Estimated by a model fitted to DFT

{"formula": "hexagonal La2O3", "sg": "P-3m1", "case": "Fe interstitial beside P replacing a La atom", "xc": "ML-predicted HSE06", "remark": "shallow levels aren't counted", "location of ε(+2/0) above the valence band edge [eV]": 3.7}
{"formula": "HfO2", "sg": "Pca21", "case": "Zr on Hf's site next to interstitial Fe", "xc": "ML-estimated HSE06", "remark": "shallow levels aren't counted", "transition level above valence band (+1/0) [eV]": 3.6}
{"formula": "anatase (TiO2)", "case": "one N atom in place of a host O atom immediately neighbouring substitutional Ca on the Ti site", "xc": "ML-HSE06", "remark": "shallow levels aren't counted", "0/-3 level, VBM-referenced [eV]": 2.45}
{"formula": "diamond cubic Si", "case": "vanadium interstitial paired with the oxygen interstitial", "xc": "ML-predicted hybrid DFT (HSE06)", "remark": "shallow levels aren't counted", "charge-state transition level (+1/0) referenced to the VBM [eV]": 1.1}
{"formula": "hafnon (HfSiO4)", "case": "Ga on Si's site next to a vacancy of Si", "xc": "surrogate HSE06", "remark": "shallow levels aren't counted", "ε(-1/-2) − E_V [eV]": 2.61}
{"formula": "α-Al2O3", "case": "N_O-Sr_Al complex", "xc": "ML-HSE06", "remark": "shallow levels aren't counted", "transition level above valence band (0/-1) [eV]": 2.59}
{"formula": "wurtzite ZnO", "case": "V_O vacancy paired with a chlorine interstitial", "xc": "ML-HSE06", "remark": "shallow levels aren't counted", "transition level above valence band (+3/+1) [eV]": 0.9}
{"formula": "bixbyite In2O3", "case": "S_O substitutional defect paired with the Ca_In substitutional defect at nearest-neighbour distance", "xc": "ML-estimated HSE06", "remark": "shallow levels aren't counted", "transition level for +3/+1 relative to the VBM [eV]": 1.34}
{"formula": "h-BN", "sg": "P63/mmc", "case": "yttrium at a boron site beside a Sr_B substitution", "xc": "ML-estimated HSE06", "remark": "shallow levels aren't counted", "transition level above valence band (-1/-2) [eV]": 5.5}
{"formula": "bulk 2H-WS2", "case": "nearest-neighbour configuration of an extra F atom between lattice sites and one As atom in place of a host W atom", "xc": "ML-estimated HSE06", "remark": "shallow levels aren't counted", "ε(-1/-2) above the valence band maximum [eV]": 0.67}
{"formula": "beta-Ga2O3", "case": "Ti_Ga-H_i complex", "xc": "ML-predicted HSE06", "remark": "shallow levels aren't counted", "+2/+1 charge-state transition energy above the VBM [eV]": 3.12}